ML-r²SCAN with HSE06 band edges predicts that TiB2 on 4H-SiC(0001) (remark: this method failed a lab check) has a Schottky barrier to the conduction band of 0.88 eV.